| Compound | Symmetry | Theory | Remark | Minimum phonon thermal conductivity [W/mK] |
|---|---|---|---|---|
| BaNaO4P | Pnma, #62 | ML-r2SCAN | - | 1.03 |
| C2PSbZr4 | P-6m2, #187 | ML-r2SCAN | probably metallic, and in good metals electrons carry most of the heat | 1.11 |
| CaPd2Cu3 | P6/mmm | ML-r2SCAN | probably metallic, and in good metals electrons carry most of the heat | 0.88 |
| MoO6SrZr | P312, #149 | ML-r2SCAN | - | 1.07 |
| P2Pa2ScY | P4/nmm, #129 | ML-r2SCAN | probably metallic, and in good metals electrons carry most of the heat | 0.728 |
| SiNi2Ge2As2Pd8 | P-62m | ML-r2SCAN | probably metallic, and in good metals electrons carry most of the heat | 0.85 |
| CuFe2MgSc4 | R-3m, #166 | ML-r2SCAN | probably metallic, and in good metals electrons carry most of the heat | 0.84 |
| Fe2InW | I-4m2, #119 | ML-r2SCAN | probably metallic, and in good metals electrons carry most of the heat | 0.94 |
| AlMo4N5 | I4/mmm | ML-r2SCAN | probably metallic, and in good metals electrons carry most of the heat | 2.07 |
| Ni5O | P-62m | ML-r2SCAN | probably metallic, and in good metals electrons carry most of the heat | 1.32 |
| Ba4BeO3S3Zn | Pnma, #62 | ML-r2SCAN | - | 0.685 |
| Hf4Ni6Rh18Ru12V | I4mm, #107 | ML-r2SCAN | probably metallic, and in good metals electrons carry most of the heat | 1.21 |
| Co2IrLa2O2Pd | P-4m2, #115 | ML-r2SCAN | probably metallic, and in good metals electrons carry most of the heat | 0.758 |
| AsBe2MoNb8 | P3m1, #156 | ML-r2SCAN | probably metallic, and in good metals electrons carry most of the heat | 0.99 |
| Ge2Pt3Te | Pnma, #62 | ML-r2SCAN | probably metallic, and in good metals electrons carry most of the heat | 0.618 |
| Ba6In5Mg | Cmmm, #65 | ML-r2SCAN | probably metallic, and in good metals electrons carry most of the heat | 0.301 |